Estimated by a model fitted to DFT

Q: What does ML-HSE06 give for the B_La-C_La pair in hexagonal La2O3 (remark: shallow levels aren't counted)?
A: The thermodynamic +1/-1 level above the valence band is 3.9 eV.